Estimates, from a fitted model

Columns: ML-estimated static dielectric constant; ML-estimated maximum zone-centre phonon frequency [cm⁻¹]; ML-estimated enthalpy of formation [eV/atom]; ML-estimated bulk modulus [GPa]
MgTa2TiO8, 27.5 880 -3.2 175
ErAlSe₃, 11.8 372 -1.6 42.7
Li₂PbI₂Cl₂, 18.3 295 -1.3 18.6
Ba₂TbRu₀.₀₈Nb₀.₉₂Ce₀.₀₁₈O₆.₀₃₆, 37.1 804 -3.3 145
ErTiO₃ (P6₃cm, #185), 14.6 653 -3.6 166
NaSrPO4, 10.1 1092 -3.0 72
K₃Dy₄B₅S₅O₁₀, 8.9 1375 -2.7 51
GaN0.9999C0.0001 (F-43m), 9.4 595 -0.72 202
HDyO₂, 13.6 2262 -2.9 110
Ba₂HoNbCe₀.₀₁₇₈Zr₀.₀₀₀₂O₆.₀₄, 39.7 805 -3.4 147
NdCoP₄O₁₃, 7.1 1266 -2.6 65
Lu2Te2W2O13, 16.7 955 -2.3 76
CeTe₂S₈, 14.6 434 -0.55 21.6
RbTb₄V₃P₄O₂₄, 10.5 1170 -3.0 95
Hf6TiGe2PbO19, 32.9 836 -3.2 184
CePr₂ZrTaO₉, 30.2 796 -3.7 139